Within ML-r2SCAN and PBEsol+U, AuNbF6 in R-3, no. 148 is found to have a high-frequency dielectric constant of 3.31. Within ML-r²SCAN, HfTi3GaSnN3 in P4/mmm, no. 123 is found to have a predicted E_g of 0.00 eV.